Estimated by a model fitted to DFT

{"formula": "cubic iron(110)/hexagonal SrIn2P2(0001) interface", "xc": "ML-r2SCAN+rVV10", "remark": "this method failed a lab check: work of separation", "W_sep [J/m²]": 2.06}
{"formula": "molybdenum(110)–iridium oxide (101) (rutile structure) interface", "xc": "ML-r2SCAN+rVV10", "remark": "this method has passed no lab check, and failed one on pairs that react", "W_sep [J/m²]": 4.95}
{"formula": "P63/mmc Mo2GaC(0001) on Pbam Ru5Si3(010)", "xc": "ML-r2SCAN+rVV10", "W_sep [J/m²]": 5.27}
{"formula": "orthorhombic beryllium silicon nitride (010)/tetragonal Ag2BaGeS4(001) interface", "xc": "ML-r2SCAN+rVV10", "W_sep [J/m²]": 1.07}
{"formula": "magnesium(0001)–titanium dioxide (100) (rutile structure) interface", "xc": "ML-r2SCAN+rVV10", "remark": "this method failed a lab check: a work of adhesion's change between two substrates", "W_sep [J/m²]": 1.27}
{"formula": "indium(101)–titanium carbide (001) (rock salt structure) interface", "xc": "ML-r2SCAN+rVV10", "remark": "this method has passed no lab check, and failed one on pairs that react", "W_sep [J/m²]": 1.45}
{"formula": "cubic HoTl(110)/orthorhombic barium carbonate (001) interface", "xc": "ML-r2SCAN+rVV10", "remark": "this method failed a lab check: work of separation", "W_sep [J/m²]": 1.03}
{"formula": "cubic holmium monosulfide (100)/monoclinic arsenic telluride (001) interface", "xc": "ML-r2SCAN+rVV10", "remark": "this method failed a lab check: work of separation", "W_sep [J/m²]": 0.94}